# A fitted model's guesses for possibly hypothetical materials (not first-principles results)

[ML-PBEsol+U] LiVIn2WO8 (P-1) (remark: without LO-TO splitting): highest zone-center phonon = 784 cm-1
[ML-r²SCAN] NaLi₈NO₃ (#221): hole mass = 2.21 m_e
[ML-r²SCAN] Ta₂MoSn (#129): shear modulus = 58 GPa
[ML-r2SCAN+rVV10] a-Ag₇As₄₂Se₅₁ (at.%) (remark: a learned potential made the glass): density = 4.86 g/cm³
[ML-r²SCAN] FeNi₂ZnN (#123): plasma energy in r2SCAN = 3.02 eV
[an ML model of a learned potential] amorphous As80Mg18Sc2 oxynitride with 37% N: density = 3.98 g/cm³
[ML-r2SCAN and HSE06] Si₁₅O₈N₁₄ (#161): electronic permittivity = 3.17
[ML-r²SCAN] PtSnSi (#166): bulk modulus = 111 GPa